# Output of a DFT surrogate for real and hypothetical materials (not first-principles results)

With ML-GGA-PBEsol, we obtain for Hf1 Pd1 Sb1(100) (space group F-43m) a work function Φ of 4.10 eV.